Q: What does ML-r2SCAN with HSE06 band edges give for zinc-site chromium (Cr_Zn) in CdZn2S3 [Cc, no. 9] (remark: further charges may be stable)?
A: The (0/+) CTL above the VBM is 1.15 eV.

Q: What does ML-DFT (r2SCAN) give for Mg32Al7Zn4Ga [Immm, no. 71]?
A: The estimated Eg is 0.00 eV.

Task: estimate the ML-r2SCAN+rVV10 with HSE06 band edges result for Sn on In's site in Ag2InAlSe4 [I-4] (in the growth that favours it most) (remark: further charges may be stable).
Answer: formation energy with the Fermi level at midgap 0.41 eV

Q: What does ML-r2SCAN+U give for Sr2ScMoO6 [P-1, no. 2]?
A: The me* is 0.89 m_e.